# Values estimated by a neural network

## amorphous Si70La21In9 oxynitride with 12% N
ML-r2SCAN+rVV10 results
remark: a learned potential made the glass
E: 84 GPa

## amorphous B50Ca33Al17 oxide
ML-r2SCAN+rVV10 results
remark: a learned potential made the glass
E: 66 GPa